Surrogate-model predictions (not calculations).

tetragonal Ca₅V₄Co₆As₁₀ (I4/mmm, No. 139), neutral Va(As), As-rich
functional: ML-r2SCAN
defect formation energy (no ionic relaxation): 2.93 eV

tetragonal SrMg₂Fe₄P₄ (I4/mmm, No. 139), neutral Va(Sr), Sr-rich
functional: ML-r2SCAN
defect formation energy (no ionic relaxation): 3.00 eV

cubic Co₂FeGe (Fm3̄m, No. 225), neutral Va(Fe), Fe-rich
functional: ML-r2SCAN
defect formation energy (no ionic relaxation): 1.53 eV

orthorhombic Ca₃GeO (Imma, No. 74), neutral Va(Ca), Ca-rich
functional: ML-r2SCAN
defect formation energy (no ionic relaxation): 2.57 eV

Hf7Zr7Sb16Ru18 (Pm), neutral Ru vacancy, Ru-rich
functional: ML-r2SCAN
defect formation energy (no ionic relaxation): 0.73 eV

Te3MgAl2O (Fd-3m), neutral Te vacancy, Te-rich
functional: ML-r2SCAN
defect formation energy (no ionic relaxation): 3.51 eV

Zr7IrO16 (P-3m1), neutral O vacancy, O-rich
functional: ML-r2SCAN
defect formation energy (no ionic relaxation): 4.42 eV

orthorhombic Ti₃VC₃ (Cmcm, No. 63), neutral Va(Ti), Ti-rich
functional: ML-r2SCAN
defect formation energy (no ionic relaxation): 6.4 eV

orthorhombic Ca₂ZnO₃ (Pnma, No. 62), neutral Va(Ca), Ca-rich
functional: ML-r2SCAN
defect formation energy (no ionic relaxation): 10.1 eV

tetragonal LiBaAs (P4/nmm, No. 129), neutral Va(As), As-rich
functional: ML-r²SCAN+rVV10
defect formation energy (no ionic relaxation): 4.02 eV

ThFeC2 (Amm2), neutral Th vacancy, Th-rich
functional: ML-r2SCAN
defect formation energy (no ionic relaxation): 5.01 eV

hexagonal Hg₂SnGeAs₄ (P6̄m2, No. 187), neutral Va(As), As-rich
functional: ML-r²SCAN+rVV10
defect formation energy (no ionic relaxation): 1.65 eV

hexagonal Y₂Li₆Ge₃ (P6̄2m, No. 189), neutral Va(Y), Y-rich
functional: ML-r2SCAN
defect formation energy (no ionic relaxation): 4.11 eV

tetragonal LaOF (P4/nmm, No. 129), neutral Va(La), La-rich
functional: ML-r2SCAN
defect formation energy (no ionic relaxation): 16.1 eV

monoclinic Ag₂HgPbS₄ (Pc, No. 7), neutral Va(Ag), Ag-rich
functional: ML-r2SCAN
defect formation energy (no ionic relaxation): 1.25 eV

hexagonal Pt₃Ca₂ (P6₃/mmc, No. 194), neutral Va(Ca), Ca-rich
functional: ML-r2SCAN
defect formation energy (no ionic relaxation): 3.21 eV

orthorhombic Ba₂SnS₄ (Ama2, No. 40), neutral Va(S), S-rich
functional: ML-r²SCAN+rVV10
defect formation energy (no ionic relaxation): 2.73 eV

ZrCo6Ge4 (R-3m), neutral Zr vacancy, Zr-rich
functional: ML-r2SCAN
defect formation energy (no ionic relaxation): 3.06 eV

filled skutterudite BaRu₄Sb₁₂, neutral Va(Ba), Ba-rich
functional: ML-r2SCAN
defect formation energy (no ionic relaxation): 4.17 eV

trigonal Zn₃Ga₃SbSi₂O₁₄ (P321, No. 150), neutral Va(Ga), Ga-rich
functional: ML-r2SCAN
defect formation energy (no ionic relaxation): 11.1 eV

Zr3Pt (Pm-3n), neutral Pt vacancy, Pt-rich
functional: ML-r2SCAN
defect formation energy (no ionic relaxation): 5.2 eV

orthorhombic Bi₂GeO₅ (Cmc2₁, No. 36), neutral Va(Ge), Ge-rich
functional: ML-r2SCAN
defect formation energy (no ionic relaxation): 11.4 eV

rhombohedral AuCrTe₂ (R3̄m, No. 166), neutral Va(Au), Au-rich
functional: ML-r2SCAN
defect formation energy (no ionic relaxation): 0.64 eV

orthorhombic ZnMoWO₆ (P2₁2₁2, No. 18), neutral Va(W), W-rich
functional: ML-r²SCAN+rVV10
defect formation energy (no ionic relaxation): 12.5 eV